ML-r2SCAN+D3 gives Se<sub>61</sub>Te<sub>22</sub>As<sub>17</sub> glass (remark: a learned potential made the glass) an estimated E<sub>g</sub> (without band tails) of 1.3 eV.

ML-r2SCAN with HSE06 band edges gives the Be<sub>4</sub>B/Ge (111) interface (remark: this method failed a lab check) a Schottky barrier to the conduction band of 0.5 eV.

ML-DD-RSH-CAM gives La on the Ba site in BaSnO<sub>3</sub> [Pm-3m] (remark: further charges may be stable) a (0/+) charge transition level above the VBM of 3.6 eV.

ML-HSE06 + SOC gives the AlSb<sub>0.25</sub>As<sub>0.75</sub>/GaP<sub>0.5625</sub>As<sub>0.4375</sub> heterojunction on a (001) GaAs substrate (remark: this method failed a lab check) a CBO (GaAs<sub>0.4375</sub>P<sub>0.5625</sub> − AlAs<sub>0.75</sub>Sb<sub>0.25</sub>) of 0.2 eV.

ML-DFT (r2SCAN) gives SiO<sub>2</sub>–B<sub>2</sub>O<sub>3</sub>–K<sub>2</sub>O–Y<sub>2</sub>O<sub>3</sub> glass (59.2 mol% SiO<sub>2</sub>, 16.9 mol% B<sub>2</sub>O<sub>3</sub>, 14.8 mol% K<sub>2</sub>O, 9.2 mol% Y<sub>2</sub>O<sub>3</sub>) (remark: a learned potential made the glass) a static relative permittivity of 6.4.

ML-DFT (r2SCAN) predicts that CsCa<sub>2</sub>TaO<sub>5</sub> [Immm] has an effective hole mass of 4 m_0.

ML-r2SCAN+rVV10 predicts that TiVSe<sub>4</sub> (2L) (remark: this method failed a lab check) has a work of separation of 0.35 J m-2.

ML-GW (G0W0 from r2SCAN) predicts that Li<sub>6</sub>La<sub>4</sub>Mg<sub>3</sub>Si<sub>3</sub>S<sub>18</sub> [Cmc2<sub>1</sub>] has an estimated VBM–CBM gap of 3.9 eV.